Values estimated by a neural network for materials that may not exist (not first-principles results):

| crystal | space group | case | method | remark | result |
|---|---|---|---|---|---|
| CdS/InAs0.625P0.375 on CdTe(001) | - | - | ML-HSE06 with spin–orbit coupling | this method failed a lab check | valence band offset (first layer relative to the second layer) -0.9 eV |
| B2 H1 Nb1 O6(010) surface | Pmn21, #31 | - | ML-r²SCAN | - | surface energy γ 0.3 J/m^2 |
| V6Ni4Bi | Cmc21 | (221) surface | ML-r²SCAN | - | surface energy γ 1.8 J/m^2 |
| HfTe2 contact to 1L antimonene | - | - | ML-r2SCAN+rVV10 | - | ideal work of separation (unrelaxed) 0.2 J/m^2 |
| Li1 Ni4 Si1 | Cmmm, #65 | - | ML-r2SCAN, quasi-harmonic to first order | - | direction-averaged linear expansion coefficient αL(300 K) computed with the r2SCAN functional 12 ppm/K |
| Gd7 La1 O12(10-1) surface | C2, #5 | from the bulk band edges | ML-HSE | - | E_vac − E_VBM 5.8 eV |
| I6 O18 Rb2 Sn1(01-12) surface | R-3, #148 | from the bulk band edges | ML-r²SCAN | - | E_vac − E_VBM 7.2 eV |
| amorphous K57N43 | - | - | ML-r²SCAN | a learned potential made the glass | energy of formation from the elements -0.6 eV/atom |
| Ge–amorphous La0.5Ti0.5O1.07N0.46 interface | - | - | ML-r2SCAN with hybrid band edges | a learned potential made the glass; this method failed a lab check | ΔEc (insulator relative to the semiconductor) 1.7 eV |
| Co1 O6 Sr5 | C2/m, #12 | antisite Co on the Sr sublattice (CoSr), in the growth that favours it most | ML-r2SCAN with HSE06 band edges | further charges may be stable | formation energy (EF = Eg/2) 1.1 eV |
| Al3 La1 Pd1 | Cmcm, #63 | Al_Pd + Pd_Al antisite pair, charge: 0 | ML-r²SCAN | - | total energy change on exchanging the positions of two nearby atoms 0.5 eV |
| Ga(010) coating on Pt2Si(112) | - | - | ML-r2SCAN+rVV10 | this method failed a lab check | separation work 2.6 J/m^2 |